Formula, Space group, Theory, Remark, Result
Ta6RhPt5, Immm, ML-r2SCAN, -, plasma frequency 6.03 eV
interface of InSb0.125As0.875 with In0.75Al0.125Ga0.125As (substrate: InP(001)), -, ML-HSE06+SOC, this method failed a lab check, hole barrier from the first layer into the second 0.34 eV
Sc2CoNiAl, Imm2, ML-HSE06, -, predicted band gap 0.00 eV
Y2NiRh, Fm-3m, ML-r2SCAN+rVV10, -, formation energy -0.59 eV per atom